Estimates for ideal, clean interfaces

ML-predicted r2SCAN+rVV10 predicts that P-3m1 ZrTe2 (0001) grown on Pa-3 PdAs2 (110) has an ideal work of separation of 0.43 J m⁻².
ML-predicted r2SCAN+rVV10 gives Pm-3m CsHgF3 (100) grown on P-3m1 Tm2O2S (0001) an ideal work of separation of 1.13 J m⁻².
ML-predicted r2SCAN+rVV10 predicts that Pm-3m YB6 (110) grown on Pnnm FeAs2 (101) (remark: this method failed a lab check: work of separation) has an ideal work of separation of 2.17 J m⁻².
ML-predicted r2SCAN+rVV10 gives Fm-3m Pt (111) grown on Fm-3m KF (100) (remark: this method failed a lab check: work of separation) an ideal work of separation of 0.45 J m⁻².
ML-predicted r2SCAN+rVV10 gives P6/mmm LaGa2 (0001) grown on P63mc CdS (0001)A (remark: this method failed a lab check: work of separation) an ideal work of separation of 2.22 J m⁻².
ML-predicted r2SCAN+rVV10 gives Im-3m Fe(100) on Pm-3m TmAu(111) an ideal work of separation of 2.78 J m⁻².
ML-predicted r2SCAN+rVV10 predicts that Pm-3m HoTl (110) grown on Im-3m Ra (110) has an ideal work of separation of 1.32 J m⁻².
ML-predicted r2SCAN+rVV10 predicts that Fm-3m Co2MnSi (110) grown on Pnma YScO3 (001) (remark: this method failed a lab check: work of separation) has an ideal work of separation of 1.74 J m⁻².
ML-predicted r2SCAN+rVV10 gives I41md NbAs (001) grown on P6/mmm NdGa2 (10-11) an ideal work of separation of 3.22 J m⁻².
ML-predicted r2SCAN+rVV10 predicts that Fm-3m RbF (100) grown on Cmc21 Rb2S3 (110) has an ideal work of separation of 0.21 J m⁻².
ML-predicted r2SCAN+rVV10 predicts that Fm-3m TiN(100) on Im-3m K(100) has an ideal work of separation of 0.4 J m⁻².
ML-predicted r2SCAN+rVV10 predicts that Fm-3m Co2MnSi (110) grown on Pm-3m TiTc (111) has an ideal work of separation of 4.23 J m⁻².
ML-predicted r2SCAN+rVV10 gives the interface between Ni (111) and rock salt-structured HfC (110) (remark: this method has passed no lab check, and failed one on pairs that react) an ideal work of separation of 4.6 J m⁻².
ML-predicted r2SCAN+rVV10 gives Fm-3m Th (100) grown on P213 FeSi (100) (remark: this method failed a lab check: work of separation) an ideal work of separation of 3.77 J m⁻².
ML-predicted r2SCAN+rVV10 gives I4/mmm Pt2Si (112) grown on P-4m2 InGaP2 (001) [zincblende (100)] (remark: this method failed a lab check: work of separation) an ideal work of separation of 1.71 J m⁻².
ML-predicted r2SCAN+rVV10 predicts that P-6m2 NbN (10-10) grown on P4/mmm MnPt (001) has an ideal work of separation of 3.68 J m⁻².